Approximate values from a learned model:

ML-r2SCAN gives Sn on c-BN(001) an interfacial energy of 4.62 J/m^2.
ML-r2SCAN predicts that Pd$_{2}$As/O-terminated diamond(110) has an interfacial energy of 2.24 J/m^2.
ML-r2SCAN gives V3Pt on Si(111), with segregated Ir an interfacial energy of -0.06 J/m^2.
ML-r2SCAN gives Ti$_{2}$Pd$_{3}$/InP(100) an interfacial energy of -0.01 J/m^2.
ML-r2SCAN gives InBi/ZnO(0001) an interfacial energy of 0.80 J/m^2.
ML-r2SCAN gives ScNi2 on AlAs(110) an interfacial energy of 0.45 J/m^2.
ML-r2SCAN predicts that V$_{3}$Pt/Si(110) has an interfacial energy of 0.44 J/m^2.
ML-r2SCAN gives ScAg/Ge(110) an interfacial energy of -0.97 J/m^2.
ML-r2SCAN gives ZrOs$_{2}$/CdS(0001) an interfacial energy of -0.18 J/m^2.
ML-r2SCAN predicts that VH$_{2}$/AlN(000$\bar{1}$) has an interfacial energy of 1.62 J/m^2.
ML-r2SCAN predicts that Zr$_{2}$Pd/AlN(000$\bar{1}$) has an interfacial energy of 1.61 J/m^2.
ML-r2SCAN predicts that Hf on CdS(0001) has an interfacial energy of -1.34 J/m^2.
ML-r2SCAN gives Zr$_{5}$Si$_{3}$/3C-SiC(100) an interfacial energy of 1.99 J/m^2.
ML-r2SCAN gives Ti$_{2}$Ga/SiGe(100) an interfacial energy of 0.39 J/m^2.
ML-r2SCAN gives VPd2 on Ga2AsP(001) an interfacial energy of 0.30 J/m^2.
ML-r2SCAN predicts that Ti$_{5}$Si$_{3}$/GaAs(110) has an interfacial energy of 0.70 J/m^2.
ML-r2SCAN gives NbRh/AlGaSb$_{2}$(001) an interfacial energy of 0.33 J/m^2.
ML-r2SCAN gives Os/β-Ga$_{2}$O$_{3}$(001) an interfacial energy of 3.37 J/m^2.
ML-r2SCAN gives HfC/CdSe(000$\bar{1}$) an interfacial energy of 0.06 J/m^2.
ML-r2SCAN predicts that ZrIr$_{2}$/GaN(0001) has an interfacial energy of 1.16 J/m^2.
ML-r2SCAN gives PdBi$_{2}$/AlN(10$\bar{1}$0) an interfacial energy of 2.29 J/m^2.
ML-r2SCAN gives PtGe$_{2}$/Ge(100) an interfacial energy of 0.79 J/m^2.
ML-r2SCAN gives Ti3Au on c-BN(110) an interfacial energy of 2.55 J/m^2.
ML-r2SCAN predicts that Hf3Si2 on AlN(10-10) has an interfacial energy of 2.13 J/m^2.
ML-r2SCAN gives Zr$_{2}$Si/6H-SiC(000$\bar{1}$) an interfacial energy of 1.60 J/m^2.
ML-r2SCAN gives CuSe$_{2}$/CdZnTe$_{2}$(001) an interfacial energy of 0.19 J/m^2.
ML-r2SCAN gives CaAl2 on Ge(111) an interfacial energy of 0.11 J/m^2.
ML-r2SCAN predicts that Nb$_{2}$AlC/CdSe(000$\bar{1}$) has an interfacial energy of -0.35 J/m^2.
ML-r2SCAN predicts that MgIn/AlGaN$_{2}$(10$\bar{1}$0) has an interfacial energy of 0.72 J/m^2.
ML-r2SCAN gives V2C on AlP(110) an interfacial energy of 1.62 J/m^2.
ML-r2SCAN gives Pt3Pb on CdTe(001) an interfacial energy of 0.23 J/m^2.
ML-r2SCAN gives Zr$_{5}$Si$_{3}$/CdZnTe$_{2}$(001) an interfacial energy of 0.30 J/m^2.